Surrogate-model predictions

- zinc-blende GaP (space group F-43m), pair made of an indium-for-gallium substitution and a copper interstitial: ML-estimated hybrid DFT (HSE06) binding energy of the complex for In_Ga[0] + Cu_i[1+] → (In_Ga–Cu_i)[1+] (> 0 is attractive) 0.09 eV